ML estimates for real and hypothetical materials (not first-principles results).

ZnBe3Mg2F12 (space group P21212); ML-r2SCAN meta-GGA; highest lattice vibrational frequency 970 cm-1
V4OF11 (space group C2); ML-r2SCAN+U; highest lattice vibrational frequency 775 cm-1
Ru4Si3 (space group Pnma); ML-r2SCAN meta-GGA; highest lattice vibrational frequency 437 cm-1
TaThN3 (space group Cm); ML-r2SCAN meta-GGA; highest lattice vibrational frequency 848 cm-1